ML estimates (not simulated directly)

We ran ML-r2SCAN+rVV10 on tetragonal TiH2(101) with a tetragonal Ta3B2(100) overlayer (remark: this method failed a lab check) and found that its work of separation is 3.46 J/m².
We ran ML-r2SCAN+rVV10 on P-6m2 WC(10-10) on R-3m Al4C3(0001) (remark: this method failed a lab check) and found that its work of separation is 1.62 J/m².
We ran ML-r2SCAN+rVV10 on orthorhombic ZrGe2(001) with an orthorhombic Nb2C(201) overlayer (remark: this method failed a lab check) and found that its work of separation is 3.05 J/m².
We ran ML-r2SCAN+rVV10 on cubic RbCaF3(100) with a cubic Al(111) overlayer (remark: this method failed a lab check) and found that its work of separation is 0.46 J/m².
When TiO2(110) [P42/mnm] with a hexagonal NiSb(10-11) overlayer is calculated with ML-r2SCAN+rVV10 (remark: this method failed a lab check), the work of separation is 1.00 J/m².
We ran ML-r2SCAN+rVV10 on hexagonal Yb3Si5(10-10) with an orthorhombic Pd7Se4(110) overlayer (remark: this method failed a lab check) and found that its work of separation is 2.88 J/m².
We ran ML-r2SCAN+rVV10 on tetragonal ThSiO4(100) with a tetragonal InGaAs2(100) [zincblende (110)] overlayer (remark: this method failed a lab check) and found that its work of separation is 0.94 J/m².
When cubic ZrOS(110) with a monoclinic La2SiO5(10-1) overlayer is calculated with ML-r2SCAN+rVV10 (remark: this method failed a lab check), the work of separation is 1.35 J/m².
When cubic KTaO3(110) with a cubic Co2MnGa(111) overlayer, lattice match 2 is calculated with ML-r2SCAN+rVV10 (remark: this method failed a lab check), the work of separation is 1.51 J/m².
When cubic Cr(111) with a hexagonal Mg(10-10) overlayer is calculated with ML-r2SCAN+rVV10 (remark: this method failed a lab check), the work of separation is 2.58 J/m².
We ran ML-r2SCAN+rVV10 on tetragonal Ba3TiS5(001) with an orthorhombic YSi(010) overlayer (remark: this method failed a lab check) and found that its work of separation is 0.87 J/m².
We ran ML-r2SCAN+rVV10 on Fm-3m LiI(100) on Amm2 BaTiO3(010) (remark: this method failed a lab check) and found that its work of separation is 0.80 J/m².
When monoclinic V2Se9(110) with a monoclinic Mg3P2O8(011) overlayer is calculated with ML-r2SCAN+rVV10 (remark: this method failed a lab check), the work of separation is 0.32 J/m².
We ran ML-r2SCAN+rVV10 on orthorhombic Rb2S3(110) with a tetragonal Cs2HgO2(001) overlayer (remark: this method failed a lab check) and found that its work of separation is 0.23 J/m².
When rhombohedral HgIn(11-20) with a cubic Cu(111) overlayer is calculated with ML-r2SCAN+rVV10 (remark: this method failed a lab check), the work of separation is 2.02 J/m².
When tetragonal Sr2ZnN2(110) with a cubic ZnTe(100) overlayer is calculated with ML-r2SCAN+rVV10 (remark: this method failed a lab check), the work of separation is 0.91 J/m².